{"formula": "AlPd₅Sc₄", "sg": "P4/mmm", "xc": "ML-DFT (r2SCAN)", "ΔHf [eV atom⁻¹]": -0.9}